A fitted model's guesses

ML-DFT (r2SCAN) predicts that the lanthanum zinc palladium oxide La₂ZnPdO₆ (space group P2₁/c) has an effective mass (holes) of 2.34 m₀.